Estimated by a model fitted to DFT

| Formula | Theory | Remark | Work of separation [J/m2] |
|---|---|---|---|
| film of Cmcm CaAg(111) on P63/mmc Os(0001) | ML-predicted r²SCAN+rVV10 | - | 2.92 |
| film of I213 Hg3S2Cl2(100) on Pm-3m KZnF3(100) | ML-predicted r²SCAN+rVV10 | - | 0.51 |
| film of I4/mmm Na2HgO2(001) on P63mc GaN(10-10) | ML-predicted r²SCAN+rVV10 | - | 0.88 |
| film of Cmcm HfSi2(010) on Pm-3m FeNi3(111) | ML-predicted r²SCAN+rVV10 | - | 4.65 |
| film of Pca21 ZrO2(110) on P42/mmc PtS(101) | ML-predicted r²SCAN+rVV10 | - | 1.25 |
| film of Immm RbO(011) on P3221 SiO2(10-10) | ML-predicted r²SCAN+rVV10 | - | 0.92 |
| CoAl(110)/Ta2C(0001) (anti-CdI2 structure) interface | ML-predicted r²SCAN+rVV10 | this method has passed no lab check, and failed one on pairs that react | 5.08 |
| film of Cmce Bi2TeO6(110) on P-3m1 La2O3(0001) | ML-predicted r²SCAN+rVV10 | - | 1.25 |
| film of P63/mcm Zr5Si3(0001) on P63/mmc ScTe(10-10) | ML-predicted r²SCAN+rVV10 | - | 1.44 |
| film of Fm-3m Ir(111) on Pnma PtGe(001) | ML-predicted r²SCAN+rVV10 | - | 3.14 |
| film of Fm-3m NdSb(100) on Pa-3 MgTe2(100) | ML-predicted r²SCAN+rVV10 | this method failed a lab check: work of separation | 0.62 |
| film of P-3m1 PdTe2(0001) on P42/mnm RuO2(110) | ML-predicted r²SCAN+rVV10 | - | 0.89 |
| film of P63/mmc Dy(10-10) on Pm-3m ErMg(100) | ML-predicted r²SCAN+rVV10 | - | 2.16 |
| Ca(111)/MoN-terminated MoN(11−20) (δ-MoN structure) interface | ML-predicted r²SCAN+rVV10 | this method has passed no lab check, and failed one on pairs that react | 2.41 |
| film of C2/m Ni3Sn4(20-1) on P63/mmc Co(0001) | ML-predicted r²SCAN+rVV10 | - | 3.01 |
| P-6m2 WN(10-12) on P63/m Si3N4(10-10) | ML-predicted r²SCAN+rVV10 | this method failed a lab check: work of separation | 3.38 |
| Fd-3m YPt2(110) on R-3m NaYS2(10-14) | ML-predicted r²SCAN+rVV10 | this method failed a lab check: work of separation | 1.57 |
| film of P-421c Pd4Se(100) on P63mc GaN(11-20) | ML-predicted r²SCAN+rVV10 | this method failed a lab check: work of separation | 2.48 |
| film of Pnnm Zr2Se(100) on P-3m1 CaZn2P2(0001) | ML-predicted r²SCAN+rVV10 | this method failed a lab check: work of separation | 1.06 |
| film of P-3m1 SnS2(0001) on I-42d CuBSe2(110) | ML-predicted r²SCAN+rVV10 | - | 0.21 |
| film of Pm-3m LaSn3(111) on Pnma ZrPtGe(001) | ML-predicted r²SCAN+rVV10 | - | 2.36 |
| film of P4/mbm Mo3B2(100) on P63/mmc Mo2GaC(10-10) | ML-predicted r²SCAN+rVV10 | - | 3.73 |
| film of I4/mmm Pt2Si(101) on P213 RuSi(100) | ML-predicted r²SCAN+rVV10 | this method failed a lab check: work of separation | 3.34 |
| Fd-3m Bi2Ru2O7(111) on Fm-3m Cs2GeF6(111) | ML-predicted r²SCAN+rVV10 | this method failed a lab check: work of separation | 0.33 |